Machine-learning estimates, not calculations

At the ML-hybrid DFT (HSE06) level, a Mg–Mg defect pair (Mg_Ga–Mg_Ga) in zinc-blende AsGa [F-43m, No. 216] (remark: shallow levels aren't counted) shows a (2-/-) level relative to the valence band maximum of 0.27 eV.